Estimates for ideal, clean interfaces

Ti3AlC(100) (Pm-3m)/Cu3TaSe4(100) (P-43m) interface
functional: surrogate r²SCAN+rVV10
remark: this method failed a lab check: work of separation
work of separation: 1.52 J/m^2

CuAl2(101) (I4/mcm)/TiSi(210) (Pnma) interface
functional: surrogate r²SCAN+rVV10
work of separation: 2.49 J/m^2

SrMg(100) (Pm-3m)/CaF2(110) (Fm-3m) interface
functional: surrogate r²SCAN+rVV10
remark: this method failed a lab check: work of separation
work of separation: 0.67 J/m^2

SmRh(100) (Pm-3m)/BaAg5(11-21) (P6/mmm) interface
functional: surrogate r²SCAN+rVV10
work of separation: 2.49 J/m^2

CoSn(20-21) (P6/mmm)/CrB4(001) (Pnnm) interface
functional: surrogate r²SCAN+rVV10
work of separation: 3.2 J/m^2

LaCu2(0001) (P6/mmm)/GeS(100) (Pnma) interface
functional: surrogate r²SCAN+rVV10
remark: this method failed a lab check: work of separation
work of separation: 1.64 J/m^2

MgGeN2(100) (Pna21)/CsICl2(01-12) (R-3m) interface
functional: surrogate r²SCAN+rVV10
work of separation: 0.49 J/m^2

Nb(110) (Im-3m)/TmTl(110) (Pm-3m) interface
functional: surrogate r²SCAN+rVV10
work of separation: 2.83 J/m^2

P4132 Ta3Al2C(100) on Pm-3m YAg(100)
functional: surrogate r²SCAN+rVV10
work of separation: 3.45 J/m^2

W(111) (Im-3m)/ZrNi3(10-10) (P63/mmc) interface
functional: surrogate r²SCAN+rVV10
work of separation: 4.63 J/m^2

Fm-3m Pd(100) on P42/mnm RuO2(110)
functional: surrogate r²SCAN+rVV10
work of separation: 2.03 J/m^2

Ti3AlC(111) (Pm-3m)/Ta2N(0001) (P-31m) interface
functional: surrogate r²SCAN+rVV10
work of separation: 6.05 J/m^2

Cmcm HfGe2(010) on Fddd Ag2SO4(011)
functional: surrogate r²SCAN+rVV10
remark: this method failed a lab check: work of separation
work of separation: 1.72 J/m^2

K2S(110) (Fm-3m)/CaF2(110) (Fm-3m) interface
functional: surrogate r²SCAN+rVV10
work of separation: 0.83 J/m^2

BaPd(010) (Cmcm)/NbB(001) (Cmcm) interface
functional: surrogate r²SCAN+rVV10
work of separation: 1.54 J/m^2

Sr2PdO3(001) (Immm)/CaIn2P2(10-10) (P63/mmc) interface
functional: surrogate r²SCAN+rVV10
work of separation: 0.76 J/m^2